Predictions of a model fitted to DFT for possibly hypothetical materials

Calculations on AgScSe2 (space group I41/amd) with ML-HSE yield a predicted band gap of 1.00 eV.
Calculations on W4Te11SeO48 (space group #2) with ML-HSE yield a predicted band gap of 2.92 eV.
Calculations on Nb3SFCl6 (space group P3m1) with ML-HSE yield a predicted band gap of 1.71 eV.
With ML-HSE, we obtain for Cs2SbBr5 (space group #62) a predicted band gap of 3.28 eV.
With ML-HSE, we obtain for Ba5Cu2P2F8 (space group C2/c) a predicted band gap of 0.75 eV.
With ML-HSE, we obtain for MgP2O4 (space group P1) a predicted band gap of 4.05 eV.
With ML-HSE, we obtain for HfSiS3 (space group P21/c) a predicted band gap of 1.09 eV.
Calculations on C14H24Cl2N4O10 (space group #2) with ML-HSE yield a predicted band gap of 4.95 eV.
Calculations on Y2(CN2)NCl (space group Cmmm) with ML-G0W0 with spin-orbit coupling yield a predicted band gap of 3.56 eV.
With ML-DD-RSH-CAM with spin-orbit coupling, we obtain for ordered Zn0.5Mg0.5S (space group #92) a predicted band gap of 4.81 eV.
Calculations on Y6Sc4GaSiO3 (space group P63/mmc) with ML-HSE yield a predicted band gap of 0.00 eV.
With ML-GW (G₀W₀@r2SCAN), we obtain for Ga2LuAsSe3 (space group #1) a predicted band gap of 2.14 eV.